{"formula": "Si0.58Y0.3La0.12O1.21N0.38 glass", "xc": "ML-r²SCAN", "remark": "a learned potential made the glass", "formation energy [eV/atom]": -2.81}
{"formula": "La0.56Si0.34Ti0.1O0.91N0.54 glass", "xc": "ML-r²SCAN", "remark": "a learned potential made the glass", "formation energy [eV/atom]": -2.65}
{"formula": "La0.58Si0.26Y0.16O1.19N0.3 glass", "xc": "ML-r²SCAN", "remark": "a learned potential made the glass", "formation energy [eV/atom]": -3.05}
{"formula": "Si0.5Sr0.5O1.02N0.32 glass", "xc": "ML-r²SCAN", "remark": "a learned potential made the glass", "formation energy [eV/atom]": -2.67}
{"formula": "amorphous Sb59Ta38Sr3 oxide", "xc": "ML-r²SCAN", "remark": "a learned potential made the glass", "formation energy [eV/atom]": -2.20}
{"formula": "melt-quenched amorphous MgSiTiOxNy (Mg:Si:Ti = 75:23:2, O:N = 91:9)", "xc": "ML-r²SCAN", "remark": "a learned potential made the glass", "formation energy [eV/atom]": -2.70}
{"formula": "As29S71 glass (at.%)", "xc": "ML-r2SCAN+D3", "remark": "a learned potential made the glass", "formation energy [eV/atom]": -0.01}
{"formula": "Si0.55Al0.33La0.12O0.91N0.58 glass", "xc": "ML-r²SCAN", "remark": "a learned potential made the glass", "formation energy [eV/atom]": -2.31}
{"formula": "amorphous Mg56Ta36Si5Ti3 oxide", "xc": "ML-r²SCAN", "remark": "a learned potential made the glass", "formation energy [eV/atom]": -2.95}
{"formula": "SiO2–SrO–TiO2 glass (85 mol% SiO2, 11 mol% SrO, 4 mol% TiO2)", "xc": "ML-r²SCAN", "remark": "a learned potential made the glass", "formation energy [eV/atom]": -2.97}
{"formula": "amorphous Sc46As28Al26 oxynitride with 25% N", "xc": "ML-r²SCAN", "remark": "a learned potential made the glass", "formation energy [eV/atom]": -2.55}
{"formula": "Ga9Te91 glass (at.%)", "xc": "ML-r2SCAN+D3", "remark": "a learned potential made the glass", "formation energy [eV/atom]": 0.03}
{"formula": "amorphous Si66Sr28Ti6 oxide", "xc": "ML-r²SCAN", "remark": "a learned potential made the glass", "formation energy [eV/atom]": -3.06}
{"formula": "Sb8Te92 glass (at.%)", "xc": "ML-r2SCAN+D3", "remark": "a learned potential made the glass", "formation energy [eV/atom]": 0.09}
{"formula": "La0.54Si0.39Ta0.07O0.98N0.53 glass", "xc": "ML-r²SCAN", "remark": "a learned potential made the glass", "formation energy [eV/atom]": -2.67}
{"formula": "Ga13Si58Sb3S26 glass (at.%)", "xc": "ML-r2SCAN+D3", "remark": "a learned potential made the glass", "formation energy [eV/atom]": -0.33}